According to ML-r2SCAN, quasi-harmonic to first order, YZnBi in #2 has a mean linear thermal expansion at 300 K by r2SCAN of 15.2 10⁻⁶/K.

According to ML-r2SCAN, quasi-harmonic to first order, K3Ga4Pd8Au9 in #123 has a mean linear thermal expansion at 300 K by r2SCAN of 18.0 10⁻⁶/K.

According to ML-r2SCAN, quasi-harmonic to first order, IrMn3N4 in C2/m has a mean linear thermal expansion at 300 K by r2SCAN of 9.5 10⁻⁶/K.

According to ML-r²SCAN, calcium diazenide in #139 has a mean linear thermal expansion at 300 K of 19.2 ppm/K.

According to ML-r²SCAN, VCrFe2B8 in #147 has a mean linear thermal expansion at 300 K of 6.6 ppm/K.

According to ML-r2SCAN, quasi-harmonic to first order, MgNiZn in #63 has a mean linear thermal expansion at 300 K by r2SCAN of 16.8 10⁻⁶/K.

According to ML-r2SCAN, quasi-harmonic to first order, LaPtSe8O19 in #1 has a mean linear thermal expansion at 300 K by r2SCAN of 13.6 10⁻⁶/K.

At the ML-r²SCAN level, NbRh3 in #221 shows a mean linear thermal expansion at 300 K of 7.7 ppm/K.

According to ML-r2SCAN+rVV10, Cs2GeAs2 in Ibam has a mean linear thermal expansion at 300 K of 22.7 ppm/K.

According to ML-r2SCAN+rVV10, quasi-harmonic to first order, MgScO3 in #148 has a mean linear thermal expansion at 300 K by r2SCAN of 7.6 10⁻⁶/K.

At the ML-r2SCAN, quasi-harmonic to first order level, Li2Si13C13 in #160 shows a mean linear thermal expansion at 300 K by r2SCAN of 3.6 10⁻⁶/K.

According to ML-r2SCAN, quasi-harmonic to first order, Li3Sc2InPo3O12 in #13 has a mean linear thermal expansion at 300 K by r2SCAN of 9.8 10⁻⁶/K.

At the ML-r²SCAN level, FeAl7O12 in C2/m shows a mean linear thermal expansion at 300 K of 4.8 ppm/K.

At the ML-r²SCAN level, SrCaCuO3 in #12 shows a mean linear thermal expansion at 300 K of 12.5 ppm/K.

At the ML-r2SCAN, quasi-harmonic to first order level, NbVC in P3m1 shows a mean linear thermal expansion at 300 K by r2SCAN of 4.9 10⁻⁶/K.

At the ML-r²SCAN level, W3Te4 in #148 shows a mean linear thermal expansion at 300 K of 9.7 ppm/K.